Estimates, from a fitted model

# ML-estimated elastic stiffness constant C11 [GPa]; ML-estimated highest phonon frequency [cm-1]; ML-estimated total thermal conductivity [W/(m K)]; ML-estimated enthalpy of formation from the elements [eV per atom]; ML-estimated Debye temperature [K]
vanadium antimonide (V3Sb7) 150 261 3.24 -0.15 240
P63/mmc Re0.2Rh0.8 500 225 76 -0.08 450
lithium cadmium fluoride (LiCdF3) 130 498 2.58 -2.69 360
lanthanum gadolinium ruthenium antimonide (La0.95Gd0.05Ru4Sb12) 170 235 2.22 -0.37 270
rubidium barium cobalt chloride (RbBa2CoCl7) 42 286 0.81 -2.30 190
Eu(AsRu)2 180 276 11.1 -0.75 240
Ru0.1Ta0.9O0.98 410 627 3.21 -2.09 380
MnSi2O6 190 1042 8.7 -2.66 600